| Crystal | Symmetry | Theory | Remark | Result |
|---|---|---|---|---|
| CrCu2Rb2S4 | P42/mcm | ML-r²SCAN | - | predicted VBM–CBM gap 0.0 eV |
| YInO3/K0.5Na0.5TaO3 on Ba0.5Ca0.5SnO3(001) | - | an ML model of a dielectric-dependent hybrid + spin-orbit coupling | this method failed a lab check | VBO (YInO3 relative to K0.5Na0.5TaO3) 0.1 eV |
| CaO6V3 | I-4 | ML-r²SCAN | - | incompressibility 153 GPa |
| AuRh4 | C2/m | ML-r²SCAN | - | plasma frequency ωp 5.9 eV |